{"compound": "In0.5Ga0.5P/Al0.9375Ga0.0625As on InAs(110)", "method": "ML-HSE06 + spin-orbit coupling", "remark": "this method failed a lab check", "electron barrier from the first layer into the second [eV]": 0.52}
{"compound": "Ge1−xSnx (x = 0.09375)/Si1−xGex (x = 0.5) heterostructure, strained to GaAs (001)", "method": "ML-HSE06 + spin-orbit coupling", "remark": "this method failed a lab check", "electron barrier from the first layer into the second [eV]": -0.19}
{"compound": "InAs/In0.0625Al0.3125Ga0.625As on InP(001)", "method": "ML-HSE06 + spin-orbit coupling", "remark": "this method failed a lab check", "electron barrier from the first layer into the second [eV]": 0.63}
{"compound": "In0.4375Al0.375Ga0.1875As/InxGa1−xSb (x = 0.4375) heterostructure, strained to In0.5Ga0.5As (001)", "method": "ML-HSE06 + spin-orbit coupling", "remark": "this method failed a lab check", "electron barrier from the first layer into the second [eV]": 0.23}